Surrogate-model predictions

Compound & Functional & Remark & Work of separation (WoS) [J/m²] \\
\hline
TiAl$_{3}$ (001) grown on Nb$_{4}$AlC$_{3}$ (0001) & estimated r²SCAN+rVV10 & - & 4.5 \\
ZrS (001) grown on MgAl$_{2}$O$_{4}$ (100) & estimated r²SCAN+rVV10 & this method failed a lab check: work of separation & 1.4 \\
Pd$_{2}$B (101) grown on YTaO$_{4}$ (001) & estimated r²SCAN+rVV10 & this method failed a lab check: work of separation & 1.1 \\
Fm-3m ZrB12(100) on Fm-3m ScSe(100) & estimated r²SCAN+rVV10 & - & 2.2 \\
YGe$_{3}$ (010) grown on YN (100) & estimated r²SCAN+rVV10 & this method failed a lab check: work of separation & 1.1 \\
CoSi (110) grown on Ti$_{3}$B$_{4}$ (001) & estimated r²SCAN+rVV10 & - & 3.6 \\
ZrNi$_{3}$ (10$\bar{1}$0) grown on RbTmO$_{2}$ (10$\bar{1}$1) & estimated r²SCAN+rVV10 & this method failed a lab check: work of separation & 1.5 \\
Cmcm YGe(001) on I4/mmm NbGa3(001) & estimated r²SCAN+rVV10 & - & 2.1 \\